Estimates for ideal, clean interfaces

{"formula": "cubic V₃Si (110)/cubic LaPd₃ (110) interface", "xc": "surrogate r2SCAN+rVV10", "work of separation [J/m²]": 4.3}
{"formula": "rhombohedral PdCoO₂ (0001)/cubic NdTe (100) interface", "xc": "surrogate r2SCAN+rVV10", "work of separation [J/m²]": 3.7}
{"formula": "hexagonal PdTe (101̄0)/hexagonal Mg (0001) interface", "xc": "surrogate r2SCAN+rVV10", "work of separation [J/m²]": 1.4}
{"formula": "cubic ErMg (100)/cubic AlAs (100) interface", "xc": "surrogate r2SCAN+rVV10", "remark": "this method failed a lab check: work of separation", "work of separation [J/m²]": 2.7}
{"formula": "cubic LaH₂ (111)/cubic ZrC (100) interface", "xc": "surrogate r2SCAN+rVV10", "work of separation [J/m²]": 1.8}
{"formula": "hexagonal Ti₂AlN (0001)/cubic LaRu₂ (111) interface", "xc": "surrogate r2SCAN+rVV10", "work of separation [J/m²]": 3}
{"formula": "hexagonal WC (101̄0)/rhombohedral Sb (011̄5) interface", "xc": "surrogate r2SCAN+rVV10", "work of separation [J/m²]": 1.6}
{"formula": "cubic TmTl (110)/cubic LuIr₂ (110) interface", "xc": "surrogate r2SCAN+rVV10", "work of separation [J/m²]": 3.5}
{"formula": "cubic TbMg (100)/tetragonal BiOBr (001) interface", "xc": "surrogate r2SCAN+rVV10", "remark": "this method failed a lab check: work of separation", "work of separation [J/m²]": 1.7}
{"formula": "hexagonal Ti₂AlC (0001)/tetragonal Ba₂HfS₄ (001) interface", "xc": "surrogate r2SCAN+rVV10", "remark": "this method failed a lab check: work of separation", "work of separation [J/m²]": 1.8}
{"formula": "Fm-3m CoSi2(110) on P63mc GaN(11-20)", "xc": "surrogate r2SCAN+rVV10", "remark": "this method failed a lab check: work of separation", "work of separation [J/m²]": 2.3}
{"formula": "tetragonal Ti₂N (210)/hexagonal SrPd₅ (0001) interface", "xc": "surrogate r2SCAN+rVV10", "work of separation [J/m²]": 4.5}
{"formula": "cubic MgCu₂ (100)/cubic La (110) interface", "xc": "surrogate r2SCAN+rVV10", "work of separation [J/m²]": 2.5}
{"formula": "I-42m V3S(110) on C2/m HgCdO2(100)", "xc": "surrogate r2SCAN+rVV10", "remark": "this method failed a lab check: work of separation", "work of separation [J/m²]": 2.9}
{"formula": "P63/mmc Ti(0001) on I-4 ZnIn2Se4(001)", "xc": "surrogate r2SCAN+rVV10", "remark": "this method failed a lab check: work of separation", "work of separation [J/m²]": 2.9}
{"formula": "P63/mmc NbSe2(0001) on P63mc InN(0001)A", "xc": "surrogate r2SCAN+rVV10", "remark": "this method failed a lab check: work of separation", "work of separation [J/m²]": 1.3}
{"formula": "tetragonal IrO₂ (101)/cubic ZrN (100) interface", "xc": "surrogate r2SCAN+rVV10", "work of separation [J/m²]": 3.9}
{"formula": "cubic Ir (100)/tetragonal Ta₂B (001) interface", "xc": "surrogate r2SCAN+rVV10", "work of separation [J/m²]": 6.6}
{"formula": "I4/mmm WSi2(001) on P21/c Pt5Se4(001)", "xc": "surrogate r2SCAN+rVV10", "work of separation [J/m²]": 2.1}
{"formula": "Al-terminated Ta₂AlC (0001) (211 MAX structure)/Ce (001) interface", "xc": "surrogate r2SCAN+rVV10", "remark": "this method has passed no lab check, and failed one on pairs that react", "work of separation [J/m²]": 2.7}
{"formula": "orthorhombic V₃B₄ (112)/monoclinic MoTe₂ (001) interface", "xc": "surrogate r2SCAN+rVV10", "work of separation [J/m²]": 0.9}
{"formula": "I41md NbAs(103) on P63/m LaBr3(11-20)", "xc": "surrogate r2SCAN+rVV10", "remark": "this method failed a lab check: work of separation", "work of separation [J/m²]": 0.4}
{"formula": "trigonal Mg₃Nb₆O₁₁ (0001)/hexagonal K₃Sb (101̄0) interface", "xc": "surrogate r2SCAN+rVV10", "work of separation [J/m²]": 1.1}
{"formula": "orthorhombic BiTi₈O₇ (010)/orthorhombic YGe₃ (010) interface", "xc": "surrogate r2SCAN+rVV10", "work of separation [J/m²]": 2.1}